Q: What does ML-r2SCAN with HSE06 band edges give for a Ru2P contact to Ge(111) (remark: this method failed a lab check)?
A: The electron barrier is 0.57 eV.

Q: What does ML-r2SCAN with HSE06 band edges give for a NiBi2 contact to SiGe(001) (remark: this method failed a lab check)?
A: The electron barrier is 0.75 eV.

Q: What does ML-r2SCAN with HSE06 band edges give for a Re2P contact to β-Ga2O3(010) (remark: this method failed a lab check)?
A: The electron barrier is 0.63 eV.

Task: estimate the ML-r2SCAN with HSE06 band edges result for a Mo3Si contact to AlGaN2(0001) (remark: this method failed a lab check).
Answer: electron barrier 1.60 eV

Task: estimate the ML-r2SCAN with HSE06 band edges result for TiIr on ZnO(10-10) (remark: this method failed a lab check).
Answer: electron barrier -0.18 eV

Task: estimate the ML-r2SCAN with HSE06 band edges result for Au2Ga on H-terminated diamond(001) (remark: this method failed a lab check).
Answer: electron barrier 4.91 eV

Q: What does ML-r2SCAN with HSE06 band edges give for a Pd2Ge contact to ZnO(000-1) (remark: this method failed a lab check)?
A: The electron barrier is 0.55 eV.

Q: What does ML-r2SCAN with HSE06 band edges give for ErBi on SiGe(110) (remark: this method failed a lab check; 4f levels left out)?
A: The electron barrier is 0.68 eV.

Task: estimate the ML-r2SCAN with HSE06 band edges result for HfGe on O-terminated diamond(001) (remark: this method failed a lab check).
Answer: electron barrier 3.00 eV

Task: estimate the ML-r2SCAN with HSE06 band edges result for NbPt2 on AlSb(001) (remark: this method failed a lab check).
Answer: electron barrier 1.03 eV

Task: estimate the ML-r2SCAN with HSE06 band edges result for a TiSi2 contact to AlGaN2(10-10) (remark: this method failed a lab check).
Answer: electron barrier 1.33 eV

Task: estimate the ML-r2SCAN with HSE06 band edges result for YRh on GaN(10-10) (remark: this method failed a lab check).
Answer: electron barrier 0.81 eV